These calculated values have been blurred a little, so none is exact

## HfZrO4 (Pc), La_Zr-Si_Hf pair, an ordered alloy
approximate HSE06 results
binding energy for all-neutral constituents: 0.82 eV

## β-Ga2O3, O-site Cl with an adjacent O vacancy [+3]
approximate r2SCAN results
remark: The guest and the vacancy have formal charges of one sign, so they may repel, and be kept together only by the definition
hopping barrier for long-range diffusion (along [0 1 0]): 1.58 eV

## zinc-blende aluminium arsenide, migration of the vanadium interstitial, q=0, unpaired electrons: 5
approximate r²SCAN results
migration barrier (in all three dimensions): 0.87 eV

## wurtzite GaN (P63mc), nearest-neighbor pair of a zinc atom occupying a gallium site and a carbon atom occupying a nitrogen site
approximate HSE06 results
thermodynamic charge transition level (-1/-2) from the valence band: 1.97 eV

## alpha-SnO (P4/nmm), one In atom in place of a host Sn atom paired with the In-on-Sn substitution at nearest-neighbour distance
approximate HSE06 results
fixed-charge binding energy for In_Sn(-1) + In_Sn(-1) → In_Sn–In_Sn(-2): 0.38 eV

## 4H-SiC, interstitial O
approximate HSE06 results
thermodynamic +1/0 level above the valence band: 0.74 eV

## c-Si, nearest-neighbor pair of a N interstitial and a C interstitial
approximate HSE06 results
ε(0/-1) above the valence band maximum: 0.28 eV

## α-Al2O3, nearest-neighbour configuration of the Si-on-Al substitution and Y substituting for Al
approximate HSE06 results
remark: Si_Al–Y_Al(-3) may not be converged; some electrons of Si_Al–Y_Al(-3) may be the host's own; some electrons of Si_Al(-3) may be the host's own
binding energy (Fermi level at the conduction band's bottom): 1.05 eV

## m-HfO2, Mg on Hf's site next to W on Hf's site
approximate HSE06 results
energy lowering upon pairing, Mg_Hf(-2) + W_Hf(+1) → Mg_Hf–W_Hf(-1): 0.83 eV

## zinc-blende GaAs (F-43m), Cu-on-Ga substitution with a vacancy left by a missing As atom as its nearest neighbour
approximate HSE06 results
remark: v_As can rearrange into a lower defect
complex binding energy, Cu_Ga(-2) + v_As(+1) → Cu_Ga–v_As(-1): 1.18 eV

## ZrSiO4, Co(i) with charge +1, zircon-type, unpaired electrons: 2
approximate r2SCAN results
remark: By the program's test, r2SCAN's top is a crossing of two electronic states, and not a smooth saddle
migration barrier (along [0 0 1]): 0.24 eV

## hexagonal La2O3, nearest-neighbor pair of Si at a La site and substitutional Al on the La sublattice
approximate HSE06 results
fixed-charge binding energy for Al_La(+1) + Si_La(+1) → Al_La–Si_La(+2): 0.05 eV